Values estimated by a neural network for known or invented materials

crystal & space group & system & theory & remark & result \\
\hline
Sc$_2$ZrGeN & P4/mmm & - & ML-r²SCAN & - & incompressibility 133 GPa \\
Ca$_2$YZn$_4$Ge$_4$ & Immm & - & ML-r²SCAN & - & plasma frequency ω$_p$ 3.4 eV \\
LaAl$_5$(ScO$_3$)$_6$ & I4/mmm & V$_{O}$[0], at the O-rich extreme & ML-r²SCAN & - & formation enthalpy 6.4 eV \\
NaCaIn2Se4 & Imma & - & ML-r²SCAN & - & incompressibility 48 GPa \\
Ti$_6$Sn$_2$Ge$_4$Pb$_3$ & Cmcm & - & ML-r²SCAN & - & formation energy from the elements -0.4 eV atom⁻¹ \\
crystalline MoAlN$_2$/amorphous alumina stack, interfacial oxygen 2 nm⁻² & - & - & ML-r²SCAN & a learned potential made the glass & work of separation W$_{sep}$ without relaxation 3.2 J/m^2 \\
Sr9Be4Cd2Sb12 & Imm2 & - & ML-r²SCAN+rVV10 & - & formation energy from the elements -0.8 eV atom⁻¹ \\
Y9In4N13 & Pnnm & In on N's site & ML-HSE & further charges may be stable & transition level ε(0/+) measured from the VBM 1.4 eV \\
Li$_8$InB$_7$Te$_{16}$ & P1 & - & ML-r²SCAN+rVV10 & - & incompressibility 32 GPa \\
TbTiO3 & Pnma & neutral O vacancy, O-rich & ML-r²SCAN & - & formation enthalpy 6.6 eV \\
Ba$_2$OTe(001)/Si$_2$CN$_4$(100) & - & - & ML-r²SCAN+rVV10 & this method failed a lab check & work of separation per unit area 0.6 J/m^2 \\
CuNiTeS & C2/m & - & ML-r²SCAN & - & incompressibility 52 GPa \\
single-layer titanium trisulfide supported on rhodium(110) & - & - & ML-r²SCAN+rVV10 & - & ideal work of separation (unrelaxed) 3.1 J/m^2 \\
P63/mmc BN(0001) on P42/mnm MgH2(110) & - & - & ML-r²SCAN+rVV10 & this method failed a lab check & work of separation per unit area 0.3 J/m^2 \\
WO3 & Pbcn & Cl on O's site & ML-r²SCAN with HSE06 band edges & further charges may be stable & transition level ε(0/+) measured from the VBM 2.9 eV \\
SiGe(001) contacted by Ti$_2$In$_5$ & - & - & ML-r²SCAN with HSE06 band edges & this method failed a lab check & Schottky barrier height for electrons 0.6 eV \\